Properties predicted by machine learning

Cs2WCl2F4 in C2/m; ML-HSE06; estimated bandgap: 2.29 eV